These notes report only estimates from a machine-learned model of what the named methods would give, not calculations or measurements. Some random noise has been added.

Using ML-HSE06, we find that the pair binding energy (energy of the isolated neutral defects minus that of the neutral pair) for In occupying one Si site as a nearest neighbour of a single Mn interstitial in SiGe (F-43m) is 1.4 eV.
Note that the ML-HSE06 trap binding energy (last interstitial only, all species neutral, positive if trapped) for C at an interstitial site added to a complex of one vacancy and one P on adjoining lattice sites in germanium is 3.8 eV.
The predicted interfacial segregation energy (energy at the preferred interface site, taking the semiconductor interior as zero) for Zn on the Si sublattice at the interface between V5Si3 and SiGe(110) (remark: an idealized interface), using ML-r2SCAN, is -1.6 eV.
Property: neutral-pair binding energy; system: Ba substituting for Zn with Mo on the Zn sublattice as its nearest neighbour in ZnS (F-43m); ML-HSE06 value: 0.6 eV.
Method: ML-HSE06; property: defect-defect binding energy; structure: a defect pair in zinc-blende ZnS with a single O interstitial next to La on the Zn sublattice (remark: all defects neutral); value: 3.28 eV.
The ML-HSE06 data give the association energy (energy released on pairing, with all species neutral) for hexagonal La2O3 containing interstitial Pt and an extra Cr atom between lattice sites as nearest neighbours as about 1.2 eV.
This section concerns a film of TiN(001) on ζ-Fe2N-type Mo2C(111) with B at 12.2 atoms per nm² at the interface (remark: this method has passed no lab check, and failed one on pairs that react), whose interfacial work of separation in ML-r2SCAN+rVV10 is about 1.7 J/m².
If you need the neutral-pair binding energy for the nearest-neighbour configuration of an interstitial Ag atom and a single As atom replacing Si in α-quartz SiO2, ML-HSE06 gives 1.2 eV.
Within ML-HSE06, the binding energy (separated minus paired, all defects neutral) for one Sc atom in an interstitial position adjacent to C on the Si sublattice in SiGe, ordered as zinc blende (the real alloy is random) comes to 0.42 eV.
Using ML-HSE06, we find that the complex binding energy (sum of the two neutral formation energies minus that of the neutral pair) for the 1NN complex of C occupying one Hf site with Se at a site normally held by O in monoclinic HfO2 is 2.2 eV.
For the interstitial-to-cluster binding energy for a single Be3V defect in Ge (Fd-3m) after capturing one B atom in an interstitial position (remark: all defects neutral), the ML-HSE06 value is 2.81 eV.
ML-r2SCAN | Bi on the Si sublattice sitting between the amorphous SrO film and the SiGe(001) surface (remark: an idealized interface; a learned potential made the glass) | dopant segregation energy (positive if the dopant prefers the semiconductor interior to every interface site) | about -0.1 eV
Note that the ML-r2SCAN+rVV10 interfacial work of separation for an overlayer of Ir(111) on La2O3(0001) (A-type sesquioxide structure) with 1.1e15 S atoms per square centimetre at the buried interface (remark: this method failed a lab check: a work of adhesion's change between two substrates) is 0.7 J/m2.
ML-HSE06 puts the pair dissociation energy (energy needed to split the neutral pair into isolated neutral defects) for β-Ga2O3 with Pd on the Ga sublattice sitting right next to a vacancy on the O sublattice at 0.4 eV.
Within the ML-r2SCAN+rVV10 approximation, the work of separation (relaxed, with the impurity staying on whichever surface gives the lower energy) for the interface between W(110) and SrMoO3(110) (cubic perovskite structure) containing P at a coverage of 1/3 ML (remark: this method has passed no lab check, and failed one on pairs that react) takes the value 1.4 J/m2.
Going by ML-HSE06, the neutral-pair binding energy (positive when the pair is more stable than its separate neutral parts) for an empty Si lattice site in the first coordination shell of a single Cu atom replacing Si in ZrSiO4 (I41/amd) should be 0.3 eV.
